Formula & Symmetry & Functional & Reflectivity (450 nm) [%] \\
\hline
orthorhombic Ti$_{3}$PtC & Imma & ML-r2SCAN meta-GGA & 47.1 \\
monoclinic La$_{3}$Au$_{2}$Sb$_{4}$ & C2/m & ML-r²SCAN+rVV10 & 47.4 \\
orthorhombic Y$_{2}$NiGa$_{3}$ & Fmmm & ML-r2SCAN meta-GGA & 38.4 \\
orthorhombic Y$_{5}$ScPd$_{6}$ & Immm & ML-r2SCAN meta-GGA & 28.8 \\